Estimated by a model fitted to DFT

cubic zinc sulfide, In_Zn–Coᵢ center by ML-estimated HSE → binding energy (positive if they attract) (Fermi level at the conduction band's bottom) 0.52 eV
hafnon (hafnium silicate), P_Hf–Ta_Si center by ML-estimated HSE → binding energy (positive if they attract) (P_Hf(-1) + Ta_Si(+1) → P_Hf–Ta_Si(0)) 1.56 eV
rutile tin dioxide, Ba_Sn–Sc_Sn center by ML-HSE → binding energy (positive if they attract) (Fermi level at the valence band's top) 0.98 eV
zinc-blende indium phosphide (F4̄3m, #216), Ga_P–Hᵢ center by estimated HSE → binding energy (positive if they attract) (Ga_P(+1) + H_i(+1) → Ga_P–H_i(+2)) 0.38 eV
HZO (Pc, #7), Sc_Zr–V_Zr center, ordered alloy phase by ML-HSE → binding energy (positive if they attract) (Fermi level at mid-gap) -0.48 eV
α-quartz germanium dioxide (P3₁21, #152), C_O–Fe_Ge center by ML-HSE → binding energy (positive if they attract) (Fermi level at the conduction band's bottom) -0.98 eV
diamond cubic Si (Fd-3m), As on Si's site next to interstitial Cu by surrogate HSE → binding energy (positive if they attract) (between neutral defects) 0.43 eV
2H-WS2 (P63/mmc), In on W's site next to interstitial Li by ML-estimated HSE → binding energy (positive if they attract) (Fermi level at the valence band's top) 0.53 eV
wurtzite ZnO (P63mc), S on O's site next to interstitial C by estimated HSE → binding energy (positive if they attract) (S_O(0) + C_i(+1) → S_O–C_i(+1)) 0.04 eV
α-alumina, Cᵢ–Kᵢ center by ML-estimated HSE → binding energy (positive if they attract) (C_i(+4) + K_i(+1) → C_i–K_i(+5)) -1.16 eV
zinc-blende CdTe (F-43m), interstitial F next to interstitial F by ML-HSE → binding energy (positive if they attract) (Fermi level at mid-gap) -0.21 eV
ferroelectric orthorhombic hafnium oxide, Hf_O–La_Hf center by estimated HSE → binding energy (positive if they attract) (Hf_O(-1) + La_Hf(-1) → Hf_O–La_Hf(-2)) 0.38 eV
cubic Y2O3 (Ia-3), Ga on O's site next to Zn on Y's site by surrogate HSE → binding energy (positive if they attract) (Ga_O(+5) + Zn_Y(-1) → Ga_O–Zn_Y(+4)) 3.27 eV
wurtzite aluminum nitride (P6₃mc, #186), Fe_Al–Ga_Al center by surrogate HSE → binding energy (positive if they attract) (Fermi level at the valence band's top) 0 eV
beta-gallium oxide (C2/m, #12), Mo_Ga–Zn_Ga center by ML-HSE → binding energy (positive if they attract) (Fermi level at mid-gap) 0.9 eV
h-boron nitride, Al_B–Sb_B center by ML-predicted HSE → binding energy (positive if they attract) (Al_B(0) + Sb_B(-1) → Al_B–Sb_B(-1)) 0.75 eV
CuAu-I ordered GaInAs₂ (P4̄m2, #115), Ta_In–Ta_In center, ordered alloy phase by surrogate HSE → binding energy (positive if they attract) (Ta_In(+1) + Ta_In(+1) → Ta_In–Ta_In(+2)) 0.11 eV
4H-silicon carbide (P6₃mc, #186), In_C–P_Si center by ML-predicted HSE → binding energy (positive if they attract) (In_C(0) + P_Si(+1) → In_C–P_Si(+1)) 0.89 eV
A-lanthanum oxide, Al_La–Be_La center by estimated HSE → binding energy (positive if they attract) (Al_La(+1) + Be_La(+1) → Al_La–Be_La(+2)) 0.53 eV
molybdenite (molybdenum disulfide) (P6₃/mmc, #194), V_Mo–Clᵢ center by surrogate HSE → binding energy (positive if they attract) (v_Mo(-1) + Cl_i(+1) → v_Mo–Cl_i(0)) 2.1 eV
wurtzite GaN (P63mc), W on Ga's site next to Zn on Ga's site by surrogate HSE → binding energy (positive if they attract) (Fermi level at the conduction band's bottom) 0.3 eV
zinc-blende SiGe (F-43m), Ga on Si's site next to interstitial Mn, an ordered alloy by estimated HSE → binding energy (positive if they attract) (Fermi level at the conduction band's bottom) 0.2 eV
zinc-blende ZnTe, Na_Zn–Liᵢ center by ML-estimated HSE → binding energy (positive if they attract) (Na_Zn(-1) + Li_i(+1) → Na_Zn–Li_i(0)) 0.52 eV
IGZO (P2/m, #10), V_O–Coᵢ center, ordered alloy phase by estimated HSE → binding energy (positive if they attract) (v_O(+1) + Co_i(+1) → v_O–Co_i(+2)) 0.38 eV